A fitted model's guesses for known or invented materials (not calculations):

- ZrO2-terminated BaZrO3(001) covered by Ag(111): ML-r2SCAN+rVV10 with HSE06 band edges n-type SBH 1.83 eV
- cadmium strontium selenide Cd2SrSe3 (space group Imm2, #44), Li_Sr defect: ML-HSE06 (remark: further charges may be stable) (-/0) level relative to the valence band maximum 0.26 eV
- SrTiO3(100)/AlInN2(110) [wurtzite (10-10)] interface: ML-r2SCAN+rVV10 with HSE06 band edges valence-band edge of SrTiO3 above that of AlInN2 -0.95 eV
- intermetallic Y4Pt2Zn (space group R-3m, #166): ML-r2SCAN bulk modulus 82 GPa